{"compound": "CoC2N2S2 (2L)", "method": "ML-r2SCAN+rVV10", "remark": "this method failed a lab check", "work of separation [J/m²]": 0.22}